Machine-learning estimates, not calculations

1. interface between Ni (111) and YPO4 (100): ML-estimated r²SCAN+rVV10 (remark: this method failed a lab check: a work of adhesion's change between two substrates) work of separation (WoS) 0.9 J m⁻²
2. cubic LaCd (110)/hexagonal WN (10-12) interface: ML-estimated r²SCAN+rVV10 work of interfacial separation 2.99 J m⁻²
3. orthorhombic Mo2C (010)/cubic PdCu3 (111) interface: ML-estimated r²SCAN+rVV10 work of interfacial separation 3.79 J m⁻²
4. tetragonal Nb4O5 (100)/ε-Cu15Si4 (110) interface: ML-estimated r²SCAN+rVV10 work of interfacial separation 3.45 J m⁻²
5. bcc Nb (110)/hexagonal Cr2AlC (0001) interface: ML-estimated r²SCAN+rVV10 work of interfacial separation 5 J m⁻²
6. P21/c ZnAs2(100) on R-3m NaErS2(10-14): ML-estimated r²SCAN+rVV10 work of interfacial separation 0.6 J m⁻²
7. P63mc Ru7B3(0001) on Fm-3m CeO2(111): ML-estimated r²SCAN+rVV10 (remark: this method failed a lab check: work of separation) work of interfacial separation 2.19 J m⁻²
8. cubic ScPt3 (111)/cubic ScAl3 (111) interface: ML-estimated r²SCAN+rVV10 work of interfacial separation 4.33 J m⁻²
9. tetragonal Tb2O2Te (101)/chalcopyrite CaGeN2 (110) interface: ML-estimated r²SCAN+rVV10 work of interfacial separation 1.39 J m⁻²
10. hexagonal Hf (10-10)/cubic YSe (100) interface: ML-estimated r²SCAN+rVV10 work of interfacial separation 1.82 J m⁻²
11. trigonal Ta2C (01-11)/rhombohedral SbI3 (01-12) interface: ML-estimated r²SCAN+rVV10 (remark: this method failed a lab check: work of separation) work of interfacial separation 1.82 J m⁻²
12. Fd-3m TiW(110) [bcc (110)] on F-43m BP(110): ML-estimated r²SCAN+rVV10 (remark: this method failed a lab check: work of separation) work of interfacial separation 4.52 J m⁻²
13. AlB2-type YSi2 (10-10)/hexagonal MoN (10-10) interface: ML-estimated r²SCAN+rVV10 work of interfacial separation 2.69 J m⁻²
14. Fm-3m Cu(111) on Pna21 MgSiN2(100): ML-estimated r²SCAN+rVV10 (remark: this method failed a lab check: work of separation) work of interfacial separation 1.79 J m⁻²
15. Cmcm NiB(110) on Fm-3m ScSb(100): ML-estimated r²SCAN+rVV10 work of interfacial separation 2.21 J m⁻²
16. cubic MgPd (110)/cubic ZnAl2O4 (110) interface: ML-estimated r²SCAN+rVV10 (remark: this method failed a lab check: work of separation) work of interfacial separation 1.53 J m⁻²